Machine-learning estimates, not calculations

According to estimated r2SCAN+rVV10, NiSi (001) on LaAsTe (001) (remark: this method failed a lab check: work of separation) has a work of separation (WoS) of 1.4 J/m². At the estimated r2SCAN+rVV10 level, HfW₂ (111) on LaZn₅ (0001) shows a work of separation (WoS) of 4.5 J/m². At the estimated r2SCAN+rVV10 level, NbTe₄ (111) on PtS (112) (remark: this method failed a lab check: work of separation) shows a work of separation (WoS) of 1.2 J/m². According to estimated r2SCAN+rVV10, NdMg₂ (111) on BaCO₃ (001) (remark: this method failed a lab check: work of separation) has a work of separation (WoS) of 0.9 J/m². According to estimated r2SCAN+rVV10, ZrIr₃ (111) on Ti (101̄0) has a work of separation (WoS) of 5.2 J/m². At the estimated r2SCAN+rVV10 level, Ta (110) in contact with PtSi (011) (remark: this method has passed no lab check, and failed one on pairs that react) shows an interfacial cleavage energy of 3.8 J/m². According to estimated r2SCAN+rVV10, LiZn (100) on TbTe (100) has a work of separation (WoS) of 1.1 J/m². At the estimated r2SCAN+rVV10 level, WC (101̄0) on PbSe (111) (remark: this method failed a lab check: work of separation) shows a work of separation (WoS) of 1 J/m².